Calculated results with some random noise added

Task: estimate the approximate HSE06 result for an aluminum substitutional on hafnium in monoclinic ordered Hf0.5Zr0.5O2 [Pc] (ordered alloy structure) (remark: the host may rearrange around Al_Hf(+1)).
Answer: donor level (+1/0) above E_v 0.24 eV

Task: estimate the approximate HSE06 result for Ge on Si's site next to a vacancy of Si in 4H-SiC [P63mc] (remark: Ge_Si–v_Si(0) can rearrange into a lower defect; Ge_Si–v_Si can rearrange into a lower defect).
Answer: acceptor level (0/-1) above E_v 1.18 eV